Surrogate-model predictions

Q: What does ML-HSE06 give for the As_O-P_Si pair in α-quartz SiO2 (remark: shallow levels aren't counted)?
A: The E(+3/+2) − E_VBM is 0.4 eV.

Task: estimate the ML-estimated HSE06 result for interstitial H next to interstitial H in cubic Y2O3 in Ia-3 (remark: shallow levels aren't counted).
Answer: (+2/0) level measured from the valence band maximum 2.93 eV

Task: estimate the surrogate HSE06 result for the first-neighbour pair formed by the B monovacancy and the F_As substitutional defect in cubic BAs in F-43m (remark: shallow levels aren't counted).
Answer: transition level above valence band (-1/-2) 1.65 eV

Task: estimate the estimated HSE06 result for K at a Zr site paired with an extra, interstitial C atom in zircon-type ZrSiO4 (remark: shallow levels aren't counted).
Answer: +2/+1 thermodynamic level (from VBM) 1.28 eV

Task: estimate the surrogate HSE06 result for Hf on La's site next to interstitial C in hexagonal La2O3 in P-3m1 (remark: shallow levels aren't counted).
Answer: +3/+1 level relative to the VBM 2.93 eV

Task: estimate the estimated HSE06 result for Al on the W sublattice adjacent to a single W interstitial in bulk 2H-WSe2 (remark: shallow levels aren't counted).
Answer: 0/-1 charge-state transition energy above the VBM 0.51 eV

Task: estimate the surrogate HSE06 result for a missing silicon atom beside a hafnium atom occupying a carbon site in 4H-SiC (remark: shallow levels aren't counted).
Answer: 0/-1 ionization level above the VBM 1.91 eV

Task: estimate the surrogate HSE06 result for a vacancy of Zr next to a vacancy of Zr in monoclinic ZrO2 (remark: shallow levels aren't counted).
Answer: thermodynamic charge transition level (-1/-2) from the valence band 1.79 eV

Task: estimate the ML-predicted HSE06 result for the nearest-neighbour configuration of Mg at a site normally held by Hf and one Re atom in place of a host Si atom in hafnon (HfSiO4) (remark: shallow levels aren't counted).
Answer: location of ε(-2/-3) above the valence band edge 6.24 eV

Q: What does surrogate HSE06 give for a V_O vacancy beside germanium on the zirconium site in Hf0.5Zr0.5O2 in hafnia's polar orthorhombic form, with Hf and Zr in alternate (001) planes (remark: shallow levels aren't counted)?
A: The E(0/-1) − E_VBM is 4.41 eV.

Q: What does surrogate HSE06 give for the H_i defect in the first coordination shell of an extra Cu atom between lattice sites in rock-salt MgO (remark: shallow levels aren't counted)?
A: The transition level above valence band (+3/+2) is 1.84 eV.

Q: What does surrogate HSE06 give for the nearest-neighbour configuration of Ca on the Hf sublattice and Ag substituting for Hf in monoclinic HfO2 (remark: shallow levels aren't counted)?
A: The transition level above valence band (-3/-4) is 2.42 eV.

Task: estimate the surrogate HSE06 result for the first-neighbour pair formed by an extra Cu atom between lattice sites and Mg substituting for Al in θ-Al2O3 (remark: shallow levels aren't counted).
Answer: location of ε(+1/0) above the valence band edge 2.75 eV

Task: estimate the ML-HSE06 result for Zn on Ge's site next to interstitial O in diamond-cubic Ge (remark: shallow levels aren't counted).
Answer: -1/-2 ionization level above the VBM 0.1 eV

Q: What does estimated HSE06 give for Mn on Ga's site next to interstitial K in wurtzite GaN (remark: shallow levels aren't counted)?
A: The +2/+1 thermodynamic level (from VBM) is 0.41 eV.

Q: What does ML-estimated HSE06 give for a single K interstitial with a single C atom replacing S as its nearest neighbour in 2H-MoS2 in P63/mmc (remark: shallow levels aren't counted)?
A: The energy of the +1/0 transition above the valence band top is 0.26 eV.

Q: What does ML-HSE06 give for a complex of Sb on the Si site and a Cr atom at an interstitial site in silicon (remark: shallow levels aren't counted)?
A: The transition level above valence band (+2/+1) is 0.7 eV.

Q: What does surrogate HSE06 give for a nearest-neighbor pair of a Cr interstitial and Mo at a Ga site in β-Ga2O3 (remark: shallow levels aren't counted)?
A: The thermodynamic +5/+4 level above the valence band is 1.01 eV.

Task: estimate the ML-HSE06 result for a single Ta atom replacing Zn paired with a vacant O site at nearest-neighbour distance in crystalline InGaZnO4, with Ga and Zn ordered in rows (remark: shallow levels aren't counted).
Answer: (+2/+1) level measured from the valence band maximum 2.71 eV

Q: What does ML-predicted HSE06 give for the 1NN complex of O substituting for C with the Na_i defect in C in Fd-3m (remark: shallow levels aren't counted)?
A: The +2/+1 level, VBM-referenced is 0.49 eV.

Q: What does estimated HSE06 give for the In_Ca-O_F complex in fluorite CaF2 (remark: shallow levels aren't counted)?
A: The +2/+1 thermodynamic level (from VBM) is 1.54 eV.

Q: What does estimated HSE06 give for a complex of Ti on the Sc site and Zn at a Sc site in bixbyite Sc2O3 (remark: shallow levels aren't counted)?
A: The ε(+1/0) − E_V is 0.82 eV.

Q: What does ML-estimated HSE06 give for a single I atom replacing Sb with I substituting for Sb as its nearest neighbour in zinc-blende GaSb (remark: shallow levels aren't counted)?
A: The +4/+2 level, VBM-referenced is 0.11 eV.

Task: estimate the ML-predicted HSE06 result for Ag on Sr's site next to Mg on Ti's site in tetragonal SrTiO3 (remark: shallow levels aren't counted).
Answer: position of the 0/-1 level above the VBM 0.75 eV

Q: What does ML-predicted HSE06 give for a vacant As site beside the As vacancy in CuAu-I ordered InGaAs2 in P-4m2 (an ordered alloy) (remark: shallow levels aren't counted)?
A: The ε(+1/0) above the valence band maximum is 0.55 eV.

Task: estimate the ML-HSE06 result for one Te atom in place of a host O atom next to a single Ag atom replacing In in bixbyite In2O3 (remark: shallow levels aren't counted).
Answer: ε(+2/0) referenced to the valence band edge 1.61 eV

Task: estimate the ML-predicted HSE06 result for Mg on Ge's site next to a vacancy of Si in SiGe, ordered as zinc blende (the real alloy is random) (remark: shallow levels aren't counted).
Answer: -1/-2 level relative to the VBM 0.69 eV

Q: What does ML-HSE06 give for substitutional Cl on the O sublattice next to a N atom occupying an O site in rutile GeO2 in P42/mnm (remark: shallow levels aren't counted)?
A: The ε(+1/0) − E_V is 1.68 eV.

Task: estimate the ML-predicted HSE06 result for the As_Si-Nb_Si pair in beta-Si3N4 in P63/m (remark: shallow levels aren't counted).
Answer: transition level above valence band (+2/+1) 2.45 eV

Task: estimate the surrogate HSE06 result for Na at a site normally held by W in the first coordination shell of a vacant W site in bulk 2H-WS2 (remark: shallow levels aren't counted).
Answer: transition level for -2/-3 relative to the VBM 1.22 eV

Q: What does estimated HSE06 give for a F_N substitution next to a H atom at an interstitial site in bulk hexagonal BN (remark: shallow levels aren't counted)?
A: The +1/0 level, VBM-referenced is 4.21 eV.

Task: estimate the ML-HSE06 result for Mg on Al's site next to S on O's site in rhombohedral LaAlO3 in R-3c (remark: shallow levels aren't counted).
Answer: +7/+5 ionization level above the VBM 0.1 eV